Crystal  Symmetry  Method  Remark  Result
BaMgZn  Pnma  ML-r2SCAN  -  bare plasma frequency ω_pl 2.89 eV
amorphous lanthanum boron oxynitride (La₀.₅₃B₀.₄₇O₀.₇₈₂N₀.₄₇₉)  -  ML-r2SCAN  a learned potential made the glass  static dielectric constant ε_0 18.8
SrAcAgS3  Pnma  ML-r2SCAN  -  r2SCAN electronic dielectric constant 5.69
Al₀.₁₂₅Ga₀.₈₇₅As₀.₈₁₂₅Sb₀.₁₈₇₅–Al₀.₆₂₅In₀.₃₇₅P heterointerface, coherently strained to (001)-oriented GaAs  -  ML-HSE06 + SOC  this method failed a lab check  valence-band edge of Al₀.₁₂₅Ga₀.₈₇₅As₀.₈₁₂₅Sb₀.₁₈₇₅ above that of In₀.₃₇₅Al₀.₆₂₅P 1.05 eV
1L-MoS₂ contacted by Ru(112̄0)  -  ML-r2SCAN+rVV10  -  W_ad (unrelaxed) 2.33 J/m²
FeRhTe  P4/nmm  ML-r2SCAN  -  formation energy from the elements -0.11 eV atom⁻¹
Na₃CdGe₂BSe₈  C2  ML-GW (G₀W₀@r2SCAN)  -  estimated E_g 3.20 eV
LaSAt  P4/nmm  ML-r2SCAN+rVV10  -  hole effective mass 0.81 m₀